These calculated values have been blurred a little, so none is exact

Task: estimate the approximate HSE06 result for the Ti_Hf-Y_Hf pair in polar orthorhombic HfO2.
Answer: transition level below conduction band (0/-1) 5.19 eV

Q: What does approximate HSE06 give for a single P atom replacing Si adjacent to the C_Si substitutional defect in α-quartz SiO2 (remark: the host may rearrange around C_Si–P_Si(-1))?
A: The distance of the +1/-1 level below the conduction band is 2.98 eV.

Task: estimate the approximate HSE06 result for a Ge atom occupying a Si site next to substitutional O on the C sublattice in 4H-SiC.
Answer: transition level below conduction band (+2/+1) 0.91 eV